1. AuZnTaCaS₅ (Pna2₁): ML-r2SCAN mean electron effective mass 1.1 m_e
2. Rh2Te2ICl (Cm): ML-r²SCAN+rVV10 mean electron effective mass 0.5 m_e
3. palladium vanadium selenide Pd₃V₂Se₈ (P3̄m1): ML-r²SCAN+rVV10 mean electron effective mass 0.8 m_e
4. KRbPu2Mn2O12 (P312): ML-r2SCAN mean electron effective mass 7 m_e
5. gadolinium zirconium oxide Gd₂ZrO₅ (P2₁/c): ML-r2SCAN mean electron effective mass 2.4 m_e
6. BaSc₂Sn₂TePdO₁₃ (P2₁/m): ML-r2SCAN mean electron effective mass 5 m_e
7. YPoI (Pmmn): ML-r²SCAN+rVV10 mean electron effective mass 0.7 m_e
8. MnNa₂BaK₂S₄ (Ibam): ML-r²SCAN+rVV10 mean electron effective mass 0.8 m_e
9. potassium hexafluoroarsenate (KAsF₆) (I4mm): ML-r²SCAN+rVV10 mean electron effective mass 1.0 m_e
10. NH₄PbCl₃ (Pnma): ML-r²SCAN+rVV10 mean electron effective mass 0.6 m_e
11. H₂Tm₂B₂TeO₁₀ (P2₁/c): ML-r2SCAN mean electron effective mass 0.9 m_e
12. C10H6Cl2N2Se2 (P212121): ML-r²SCAN+rVV10 mean electron effective mass 5 m_e
13. rubidium gold sulfide RbAuS (Pmma): ML-r²SCAN+rVV10 mean electron effective mass 0.4 m_e
14. C₁₄H₁₈O₂ (P1̄): ML-r2SCAN mean electron effective mass 5 m_e
15. nickel dichromate (NiCr₂O₇) (P6₃/m): ML-r2SCAN mean electron effective mass 6 m_e
16. Pb₃Ca₄K₄Cs₃I₁₂F₉ (Amm2): ML-r2SCAN mean electron effective mass 0.6 m_e
17. thulium lutetium oxide Tm₃Lu₁₃O₂₄ (C2): ML-r2SCAN mean electron effective mass 0.5 m_e
18. silver rhodium phosphide Ag₃RhP₂ (I4₁32): ML-r2SCAN mean electron effective mass 0.4 m_e
19. BaSbO2Br (P21/m): ML-r2SCAN mean electron effective mass 0.9 m_e
20. Gd₂Fr₂TeS₃ (Ima2): ML-r²SCAN+rVV10 mean electron effective mass 0.7 m_e
21. KH8C6IO8 (P1): ML-r²SCAN+rVV10 mean electron effective mass 6 m_e
22. ScSrAsH₂ (Cmcm): ML-r2SCAN mean electron effective mass 0.4 m_e
23. magnesium lutetium oxide Mg₃Lu₄O₉ (R3): ML-r2SCAN mean electron effective mass 0.4 m_e
24. Pb₇Bi₈ZnRb₈Br₄₈ (P3̄1c): ML-r²SCAN+rVV10 mean electron effective mass 1.0 m_e
25. Ba₂VB₂O₆ (P1̄): ML-r²SCAN+U mean electron effective mass 1.4 m_e
26. potassium rubidium thallium bromide KRbTlBr₃ (P2₁2₁2₁): ML-r²SCAN+rVV10 mean electron effective mass 1.1 m_e
27. N10F18O4S2 (P21/c): ML-r²SCAN+rVV10 mean electron effective mass 13 m_e
28. Rb2TlCrF6 (I4/m): ML-r²SCAN+U mean electron effective mass 2.4 m_e
29. lanthanum tantalum chromium oxide La₃Ta₄CrO₁₆ (P4̄m2): ML-r²SCAN+U mean electron effective mass 1.1 m_e
30. lead thiosilicate (Pb₂SiS₄) (P2₁/c): ML-r²SCAN+rVV10 mean electron effective mass 0.7 m_e
31. ThS2 (Pnma): ML-r2SCAN mean electron effective mass 0.7 m_e
32. GePo₇O₁₆ (P4̄2m): ML-r2SCAN mean electron effective mass 0.8 m_e